Surrogate-model predictions

[ML-HSE06] wurtzite AlN, Ni_i interstitial beside substitutional sodium on the aluminum sublattice: association energy for Na_Al(0) + Ni_i(+2) → Na_Al–Ni_i(+2) = 1.27 eV
[surrogate HSE06] zinc-blende GaSb (space group F-43m), Ta substituting for Ga paired with F at a site normally held by Sb at nearest-neighbour distance: reaction energy gain for F_Sb(0) + Ta_Ga(0) → F_Sb–Ta_Ga(0) = 0.62 eV